The following values are all machine-learning estimates of the named functional's results, rather than calculations or measurements. Some random noise has been added.

The surrogate r2SCAN functional places the segregation energy (energy change on moving the dopant from inside the semiconductor to its most stable interface site) for Sr5Ge3 on Si(110) with one B atom in an interstitial position at the interface (remark: an idealized interface) at -2.7 eV.
For the Cr/Si(100) heterointerface hosting a substitutional Te atom (remark: an idealized interface), surrogate r2SCAN gives the segregation energy per dopant atom as -1.16 eV.
The surrogate r2SCAN number for the dopant segregation energy of a substitutional Sb atom at the interface of Si(110) with an overlayer of Ga (remark: an idealized interface) is -1.4 eV.
Q: What is the surrogate r2SCAN interfacial segregation energy (energy at the preferred interface site, taking the semiconductor interior as zero) for substitutional Sb at an interface site in the Hf3Si2 (U3Si2 type)/Si(100) stack (remark: an idealized interface)? A: -0.7 eV.
The entry for the CaSi/SiGe(100) interface with an extra Co atom between lattice sites (remark: an idealized interface) records the surrogate r2SCAN segregation energy (energy change on moving the dopant from inside the semiconductor to its most stable interface site) as -1.12 eV.
With the surrogate r2SCAN functional, the dopant segregation energy (best interface site relative to the semiconductor interior, negative if the interface is preferred) for the Ni_i defect at the interface between LaZn4 and Si(100) (remark: an idealized interface) works out to -2.0 eV.
Method: surrogate r2SCAN; property: bulk-to-interface segregation energy; structure: N substituting for Si at the SiGe(100) face beneath a layer of Yb3Si5 (remark: an idealized interface); value: -3.15 eV.
For an extra Cl atom between lattice sites located at the Si(100)/GdSi2 boundary (remark: an idealized interface), the interfacial dopant segregation energy expected from surrogate r2SCAN is about -6.10 eV.
For the dopant segregation energy of one Na atom in an interstitial position located at the Ge(100)/amorphous HfO2 boundary (remark: an idealized interface; a learned potential made the glass), surrogate r2SCAN yields about -3.4 eV.
The value we adopt for the surrogate r2SCAN energy of segregation (dopant at the optimal interface site minus dopant in the semiconductor) of the Sn_Si substitutional defect placed at the GdSi2-on-Si(100) interface (remark: an idealized interface) is -0.66 eV.
Within the surrogate r2SCAN approximation, the segregation energy (best interface site versus semiconductor bulk, negative values favour pile-up) for a single Na interstitial placed at the ScPd3-on-Si(100) interface (remark: an idealized interface) takes the value -0.96 eV.
We report the surrogate r2SCAN segregation energy (dopant energy at the best interface site minus that inside the semiconductor) for C at a site normally held by Si in the interfacial region of ScZn12/Si(111) (remark: an idealized interface) as -0.6 eV.
What does surrogate r2SCAN give for the segregation energy per atom (most stable interface position minus a position inside the semiconductor) of an interface between amorphous Dy2O3 and SiGe(100) containing substitutional Bi on the Si site (remark: an idealized interface; a learned potential made the glass)? -0.3 eV.
For one O atom in an interstitial position at the interface of Ti3Pt5 on Si(111) (remark: an idealized interface), we find the surrogate r2SCAN segregation energy (dopant energy at the best interface site minus that inside the semiconductor) to be -0.49 eV.
